La6Cr8SiBi4O29 is associated with an ML-estimated band gap of 2.49 electron volts.
SiTbSe3 (R-3) is characterized by a room-temperature ML-estimated band gap of 2.00 eV.
A: YTiB3 has an ML-estimated characteristic Debye temperature of 820 K.
The ML-estimated highest zone-center phonon frequency of Rb2ReH6 is generally given as 1796 cm⁻¹.
> what's the room-temperature ML-estimated polycrystalline shear modulus of Li0.9Al0.1?
9.0 GPa
Hint: BiS0.6Te0.4Br has an ML-estimated formation enthalpy of -0.45 eV per atom.
The ML-estimated bandgap of Ba5Hg(Al2Se5)3 at room temperature is 3.16 electron volts.
ML-estimated Debye temperature of Ba2IrRuO6 at 300 K: 316 K
Typical value at room temperature, ML-estimated polycrystalline Young's modulus of cubic Mn3CoSi0.4Ge0.6 [P2_13]: 202 GPa
TeO possesses an ML-estimated elastic constant C12 of 25 GPa.
The standard ML-estimated thermal conductivity of In3AgTe2P2 is 0.0363 W/(cm K).
Typical value at room temperature, ML-estimated Debye temperature of As2Ba2CuMn2O2: 253 K
Here we consider C2/c CaGeTe3, which has an ML-estimated formation enthalpy of -0.74 eV/at..
The ML-estimated polycrystalline bulk modulus characteristic of GdSnRu2C is 160 GPa.
Dy2ZnS4 possesses an ML-estimated band gap of 2.76 eV.
In0.1Ga0.9P is known to have a room-temperature ML-estimated band gap E_g of 2.2 eV.